Machine-learning estimates, not calculations

Crystal	Method	Remark	Result
film of monoclinic LuTaO4 (010) on rhombohedral RbLuO2 (10-14)	estimated r2SCAN+rVV10	-	work of separation (WoS) 0.93 J/m2
Fm-3m ZrN(100) on P63/m LaBr3(11-20)	estimated r2SCAN+rVV10	this method failed a lab check: work of separation	work of separation (WoS) 0.8 J/m2
film of orthorhombic CrB (010) on hexagonal MoSe2 (0001)	estimated r2SCAN+rVV10	this method failed a lab check: work of separation	work of separation (WoS) 1.92 J/m2
Cu (001)/Ta3N5 (011) (pseudobrookite type)	estimated r2SCAN+rVV10	this method failed its lab check	interfacial cleavage energy 1.52 J/m2
Cu (111)/CaTiO3 (100) (orthorhombic perovskite type)	estimated r2SCAN+rVV10	this method failed a lab check: a work of adhesion's change between two substrates	interfacial cleavage energy 0.89 J/m2
film of Pu2C3-type Y2C3 (110) on tetragonal ZnSnAs2 (110)	estimated r2SCAN+rVV10	this method failed a lab check: work of separation	work of separation (WoS) 2.09 J/m2
film of B2 SmRh (111) on hexagonal CuS (0001)	estimated r2SCAN+rVV10	-	work of separation (WoS) 3.13 J/m2
film of α-W (100) on tetragonal SrHBr (001)	estimated r2SCAN+rVV10	this method failed a lab check: work of separation	work of separation (WoS) 0.66 J/m2